Estimates for ideal, clean interfaces

Within ML-r2SCAN+rVV10, potassium aurate (001) with a thorium(110) overlayer (remark: this method failed a lab check: work of separation) is found to have a work of separation (WoS) of 0.23 J/m^2.

Within ML-r2SCAN+rVV10, aluminum arsenide (110) with a silver(110) overlayer (remark: this method failed a lab check: work of separation) is found to have a work of separation (WoS) of 1.16 J/m^2.

Within ML-r2SCAN+rVV10, AgScSe₂(101̄0) with a tantalum monoboride (010) overlayer (remark: this method failed a lab check: work of separation) is found to have a work of separation (WoS) of 2.7 J/m^2.

Within ML-r2SCAN+rVV10, copper(100) with a LaMg₃(100) overlayer is found to have a work of separation (WoS) of 2.29 J/m^2.

Within ML-r2SCAN+rVV10, bismuth telluride (0001) with a tin telluride (111) overlayer is found to have a work of separation (WoS) of 0.38 J/m^2.

Within ML-r2SCAN+rVV10, I4/mcm Mo5Ge3(110) on I4/mmm Mn2Au(001) is found to have a work of separation (WoS) of 3.53 J/m^2.

Within ML-r2SCAN+rVV10, tetragonal germanium dioxide (100) with a vanadium(110) overlayer (remark: this method failed a lab check: work of separation) is found to have a work of separation (WoS) of 4.77 J/m^2.

Within ML-r2SCAN+rVV10, TmNiSb(110) with a Nb₃Pt(110) overlayer (remark: this method failed a lab check: work of separation) is found to have a work of separation (WoS) of 3.17 J/m^2.

Within ML-r2SCAN+rVV10, strontium(101̄1) with a NbRu(110) overlayer is found to have a work of separation (WoS) of 2.06 J/m^2.

Within ML-r2SCAN+rVV10, ErAuSn(110) with a germanium(100) overlayer is found to have a work of separation (WoS) of 1.95 J/m^2.

cesium bromide (110) with a barium calcium tungstate (112) overlayer was studied in ML-r2SCAN+rVV10, where its work of separation (WoS) equals 0.71 J/m^2.

Within ML-r2SCAN+rVV10, thallium bismuth sulfide (101̄4) with a molybdenum(110) overlayer (remark: this method failed a lab check: work of separation) is found to have a work of separation (WoS) of 2.78 J/m^2.